Rough figures, taken from calculations and perturbed at random

## HfO2 in P21/c, Cu migration by the interstitial mechanism, monoclinic, charge +2, unpaired electrons: 1
approximate r2SCAN results
kinetic barrier to long-range diffusion (in all three dimensions): 3.37 eV